Within ML-r²SCAN+U shifted to the HSE06 gap, Mo$_3$Se$_2$O$_{15}$ (space group I$\bar{4}$2m) is found to have a predicted onset energy in excess of the band gap E$_g$ of 0.274 eV.
Within ML-r2SCAN meta-GGA, Al3Ni3Rh2 (space group C2/c) is found to have an average sound velocity of 3.60 km s⁻¹.